Neither calculated nor measured, every value below is a machine-learned model's estimate of what the named method would find. Some random noise has been added.

Modelling Os(0001) deposited over 13.3 Cl atoms per square nanometre on anti-CdI2-structured Ta2C(01-12) (remark: not checked against measurements) with ML-estimated r2SCAN, one finds that the relaxed separation work is 1.0 J m-2.
The ML-estimated HSE06 prediction for the interstitial trapping energy (energy before capture minus energy after, neutral charge states throughout) of the defect in diamond-cubic Ge (Fd-3m) made by adding the Cu_i defect to the dopant-decorated vacancy BeV is 3.1 eV.
The association energy for neutral defects (positive = bound) that ML-estimated HSE06 assigns to the (Naᵢ–Taᵢ) defect complex in zinc-blende boron arsenide is 0.9 eV.
Checked the ML-estimated HSE06 association energy (neutral pair from neutral constituents, energy released on pairing) for the B self-interstitial complexed with a missing N atom in c-BN and got 6.0 eV.
We report the ML-estimated r2SCAN work of adhesion (energy per area to part the interface into relaxed surfaces, leaving the impurity where the energy is lower) for a film of Re(0001) on wurtzite-structured AlN(11-20) with 6.2 atoms of Cl per square nanometre at the interface (remark: not checked against measurements) as 0.1 J m-2.
Entry for a complex of Li at an interstitial site and Y replacing Ge (Li_i–Y_Ge) in rutile GeO2: ML-estimated HSE06 complex binding energy for neutral pair from neutral constituents (> 0 is attractive) = 3.4 eV.
With the ML-estimated r2SCAN functional, the interfacial work of separation (both surfaces relaxed, impurity retained by the one that binds it more strongly) for TiAl(101) on ZrO2(210) (polar orthorhombic hafnia type) with Mn impurities at 7.8e14 cm⁻² trapped beneath the film (remark: not checked against measurements) works out to about 1.6 J m-2.
For reference, the ML-estimated HSE06 binding energy (neutral pair from neutral constituents, isolated defects minus complex) for the Zr_Ge-Zr_i associate in diamond-cubic Ge (Fd-3m) is 1.8 eV.
What does ML-estimated r2SCAN give for the dopant segregation energy (best interface site relative to the semiconductor interior, negative if the interface is preferred) of a substitutional As atom at the Tl/Ge(111) interface (remark: an idealized interface)? -0.97 eV.
Within the ML-estimated HSE06 approximation, the binding energy (neutral defects, isolated defects minus complex) for the Ga_Ce–B_i center in ceria (CeO2) takes the value about 2.9 eV.
We report the ML-estimated r²SCAN+rVV10 relaxed separation work for Ca(111) bonded to Ti-terminated 211 MAX-structured Ti2AlC(0001) with 12.4 atoms of O per square nanometre in between (remark: this method has passed no lab check, and failed one on pairs that react) as 3.00 J m-2.
We consider Ga on Si(111) with substitutional Al on the Si site at the interface (remark: an idealized interface), for which the ML-estimated r2SCAN energy of segregation (dopant at the optimal interface site minus dopant in the semiconductor) is -0.3 eV.
Modelling Mo at an interstitial site at the interface between Sn0.6Zn0.4O1.6 and Si(100) (remark: an idealized interface; a learned potential made the glass) with ML-estimated r2SCAN, one finds that the segregation energy per atom (most stable interface position minus a position inside the semiconductor) is 0.6 eV.
Estimated E$_{b}$ (positive if bound) for neutral pair from neutral constituents for Sn on Ge's site next to interstitial B in zinc-blende SiGe (F-43m, an ordered alloy) (ML-estimated HSE06): 0.3 eV.
The ML-estimated r2SCAN data give the impurity-modified work of separation for Pb(001) deposited over an amount of N equivalent to 1/3 ML on C40-structured TaSi2(10-11) (remark: not checked against measurements) as 1.00 J m-2.
The ML-estimated HSE06 pair binding energy for neutral defects (isolated defects minus complex) for a Se substitutional on O neighboring a Hf interstitial (Se$_{\mathrm{O}}$–Hf$_{\mathrm{i}}$) in α-quartz germanium dioxide is about -1.4 eV.
In this work, the relaxed separation work (lower of the values for leaving the impurity on the film or on the substrate) for the Ag(001)/scheelite-structured HfGeO4(001) interface after the addition of 6.8e14 atoms/cm² of O (remark: not checked against measurements) at the ML-estimated r2SCAN level is 0.3 J m-2.
Within the ML-estimated r²SCAN+rVV10 approximation, the relaxed film-substrate work of separation for the Al3Sc(111)/rutile-structured IrO2(110) interface after the addition of F at an areal density of 3.3 nm^-2 (remark: this method has passed no lab check, and failed one on pairs that react) takes the value 3.5 J m-2.
